Machine-learning estimates, not calculations

Q: What does surrogate r²SCAN+rVV10 give for ScRh3(111)/MgPdF6(01-12) (remark: this method failed a lab check: work of separation)?
A: The interfacial work of separation is 3.6 J m-2.

Task: estimate the surrogate r²SCAN+rVV10 result for the Rh(111)/NiGe(111) interface (remark: this method has passed no lab check, and failed one on pairs that react).
Answer: interfacial work of separation 3.9 J m-2

Q: What does surrogate r²SCAN+rVV10 give for the Ag(111)/corundum-type In2O3(01−12) interface (remark: this method failed a lab check: a work of adhesion's change between two substrates)?
A: The interfacial work of separation is 1.3 J m-2.

Task: estimate the surrogate r²SCAN+rVV10 result for P42/mnm MgTa2O6(101) on P21 Te2O5(001).
Answer: interfacial work of separation 1.2 J m-2

Task: estimate the surrogate r²SCAN+rVV10 result for Pmmn Cu3Ge(100) on P4/mmm TaRu(110).
Answer: interfacial work of separation 3.6 J m-2

Q: What does surrogate r²SCAN+rVV10 give for CuAu(110)/CsF(100) (remark: this method failed a lab check: work of separation)?
A: The interfacial work of separation is 0.3 J m-2.

Task: estimate the surrogate r²SCAN+rVV10 result for P63/mmc Ti(0001) on P63/mmc Ru(10-11).
Answer: interfacial work of separation 6.4 J m-2

Q: What does surrogate r²SCAN+rVV10 give for LaTaO4(100)/ZnSe(110)?
A: The interfacial work of separation is 0.8 J m-2.

Q: What does surrogate r²SCAN+rVV10 give for Na(110) on Ti2N(101) (anti-rutile structure) (remark: this method has passed no lab check, and failed one on pairs that react)?
A: The interfacial work of separation is 1.1 J m-2.

Q: What does surrogate r²SCAN+rVV10 give for KCl(110)/TiO2(110) (P42/mnm)?
A: The interfacial work of separation is 0.6 J m-2.

Task: estimate the surrogate r²SCAN+rVV10 result for P-6m2 MoP(10-10) on P21/m TaSe3(10-1).
Answer: interfacial work of separation 0.3 J m-2

Task: estimate the surrogate r²SCAN+rVV10 result for Cd(0001)/YIr2(111).
Answer: interfacial work of separation 2.4 J m-2

Task: estimate the surrogate r²SCAN+rVV10 result for NbGa3(101)/NbAu2(10-11).
Answer: interfacial work of separation 3 J m-2

Task: estimate the surrogate r²SCAN+rVV10 result for Pm-3m CoGa(111) on P6/mmm SrPd5(0001).
Answer: interfacial work of separation 3.8 J m-2

Task: estimate the surrogate r²SCAN+rVV10 result for W(110) on SnO2-ended BaSnO3(001) (cubic perovskite structure) (remark: this method failed a lab check: a work of adhesion's change between two substrates).
Answer: interfacial work of separation 2.6 J m-2

Task: estimate the surrogate r²SCAN+rVV10 result for WSi2(110)/Ti3B4(001).
Answer: interfacial work of separation 3.8 J m-2

Q: What does surrogate r²SCAN+rVV10 give for TmIn3(110)/ZrRh3(110)?
A: The interfacial work of separation is 3.6 J m-2.

Q: What does surrogate r²SCAN+rVV10 give for YB4(100)/TaN(10-11) (P-6m2)?
A: The interfacial work of separation is 3.7 J m-2.

Q: What does surrogate r²SCAN+rVV10 give for Pnma Ni2Ge(100) on Pm-3m FeCo(110)?
A: The interfacial work of separation is 3.5 J m-2.

Task: estimate the surrogate r²SCAN+rVV10 result for CoAl(110) on MgWO4(−111) (wolframite structure) (remark: this method failed a lab check: a work of adhesion's change between two substrates).
Answer: interfacial work of separation 1.1 J m-2

Task: estimate the surrogate r²SCAN+rVV10 result for TbMg(100)/InPO4(011) (remark: this method failed a lab check: work of separation).
Answer: interfacial work of separation 3.8 J m-2

Q: What does surrogate r²SCAN+rVV10 give for BaI2(100)/CdO(100)?
A: The interfacial work of separation is 0.3 J m-2.

Task: estimate the surrogate r²SCAN+rVV10 result for AgInO2(01-12)/GaF3(01-12).
Answer: interfacial work of separation 0.8 J m-2

Q: What does surrogate r²SCAN+rVV10 give for Mg(0001) on RuO2(101) (rutile structure) (remark: this method has passed no lab check, and failed one on pairs that react)?
A: The interfacial work of separation is 3.2 J m-2.

Task: estimate the surrogate r²SCAN+rVV10 result for Co2MnGe(100)/Co2MnSi(110).
Answer: interfacial work of separation 4.6 J m-2

Task: estimate the surrogate r²SCAN+rVV10 result for P-6m2 WC(11-20) on Fm-3m Cs2TeBr6(111) (remark: this method failed a lab check: work of separation).
Answer: interfacial work of separation 1.1 J m-2

Q: What does surrogate r²SCAN+rVV10 give for LuIr2(111)/NaNO3(0001) (remark: this method failed a lab check: work of separation)?
A: The interfacial work of separation is 2.1 J m-2.

Q: What does surrogate r²SCAN+rVV10 give for Pmc21 AlInN2(010) [wurtzite (10-10)] on Pna21 CdP2(010)?
A: The interfacial work of separation is 1.1 J m-2.

Q: What does surrogate r²SCAN+rVV10 give for I4/mcm CoSn2(100) on P63/mmc Sm(0001)?
A: The interfacial work of separation is 2.5 J m-2.

Task: estimate the surrogate r²SCAN+rVV10 result for TaNi2(110)/ThSe2(001) (remark: this method failed a lab check: work of separation).
Answer: interfacial work of separation 2.1 J m-2

Q: What does surrogate r²SCAN+rVV10 give for NaMgF3(010)/Cu3TaSe4(110)?
A: The interfacial work of separation is 0.4 J m-2.

Q: What does surrogate r²SCAN+rVV10 give for Ti3AlC(110)/trigonal GeO2(10-11) (remark: this method failed a lab check: work of separation)?
A: The interfacial work of separation is 3.9 J m-2.